Properties predicted by machine learning:

| formula | space group | functional | predicted band gap [eV] |
|---|---|---|---|
| NCd2Sb3O12 | Cmm2 | ML-DFT-HSE06 | 2.6 |
| Al9Ag3Rh2Se3S15 | C2/m, No. 12 | ML-HSE06+D3 | 1.9 |